In4B2O9 in P21/c, #14 by ML-r²SCAN0 (remark: without LO-TO splitting) → highest optical phonon frequency at Γ 1286 1/cm
FeB-type thorium monosilicide by ML-r²SCAN (remark: without LO-TO splitting) → highest optical phonon frequency at Γ 293 1/cm
Cd2SrBaO2Te2 in P3m1, #156 by ML-r²SCAN (remark: without LO-TO splitting) → highest optical phonon frequency at Γ 504 1/cm
La4FeOS6 in Cm by ML-r²SCAN (remark: without LO-TO splitting) → highest optical phonon frequency at Γ 394 1/cm
ZnCuCa2O2Se2 in P3m1, #156 by ML-r²SCAN (remark: without LO-TO splitting) → highest optical phonon frequency at Γ 579 1/cm
Be3Li4Na2S6 in Ibam, #72 by ML-r²SCAN (remark: without LO-TO splitting) → highest optical phonon frequency at Γ 629 1/cm
TaBr2F2 in Immm, #71 by ML-r²SCAN+rVV10 (remark: without LO-TO splitting) → highest optical phonon frequency at Γ 532 1/cm
PtBa6S5 in C2/m, #12 by ML-r²SCAN+rVV10 (remark: without LO-TO splitting) → highest optical phonon frequency at Γ 211 1/cm
Nb2Li8O9 in P-1, #2 by ML-r²SCAN (remark: without LO-TO splitting) → highest optical phonon frequency at Γ 822 1/cm
LuRhO3 in Pnma by ML-r²SCAN (remark: without LO-TO splitting) → highest optical phonon frequency at Γ 632 1/cm
Ga2GeO5 in Pbcm, #57 by ML-r²SCAN (remark: without LO-TO splitting) → highest optical phonon frequency at Γ 921 1/cm
Ba3Ge3Ti4Ac2O18 in P2, #3 by ML-r²SCAN (remark: without LO-TO splitting) → highest optical phonon frequency at Γ 800 1/cm
Ba2GeSiN4 in I-4, #82 by ML-r²SCAN (remark: without LO-TO splitting) → highest optical phonon frequency at Γ 852 1/cm
Bi2CoSnO6 in P-1 by ML-r²SCAN+U (remark: without LO-TO splitting) → highest optical phonon frequency at Γ 630 1/cm
ScLa15Si24O72 in P1, #1 by ML-r²SCAN (remark: without LO-TO splitting) → highest optical phonon frequency at Γ 1127 1/cm
Sr2Br3F13 in P-1, #2 by ML-PBE0 (remark: without LO-TO splitting) → highest optical phonon frequency at Γ 595 1/cm